Surrogate-model predictions for possibly hypothetical materials (not first-principles results).

Formula & Symmetry & System & Method & κL (isotopically pure) [W m-1 K-1] \\
\hline
K2Co(CY3)2·4H2O & P21/c & at 300 K & ML-r²SCAN+U+rVV10 & 4.5 \\
Cu1 Hf1 S3 Tl1 & Cmcm & at 300 K & ML-r²SCAN & 1.50 \\